Pt3Rh3Co2 (Pmmm)
functional: ML-r²SCAN
interband ε2 at 3 eV: 15.4

SbAs2Pd6Pt24 (C2/m)
functional: ML-r²SCAN
interband ε2 at 3 eV: 12.6

In2NiMn (Fm-3m)
functional: ML-r²SCAN
interband ε2 at 3 eV: 12.7

Ir3Ga2Zn11Al14 (Fm-3m)
functional: ML-r²SCAN
interband ε2 at 3 eV: 20.1

Nb2V3Cr (R-3m)
functional: ML-r²SCAN
interband ε2 at 3 eV: 21.4

IrAlBa2 (R3m)
functional: ML-r²SCAN+rVV10
interband ε2 at 3 eV: 7.29

Rh3Ta2As (P3m1)
functional: ML-r²SCAN
interband ε2 at 3 eV: 23.2

GaLa3C3 (Pmma)
functional: ML-r²SCAN
interband ε2 at 3 eV: 7.56